Learned estimates of DFT results for materials that may not exist (not calculations).

Crystal	Symmetry	Case	Functional	Remark	E_form (mid-gap Fermi level, growth conditions favoring the defect) [eV]
gallium sulfide GaS	P63/mmc, #194	hydrogen at an interstitial site	an ML model of the study of a defect (r2SCAN+rVV10, against HSE06's band edges)	further charges may be stable	1.92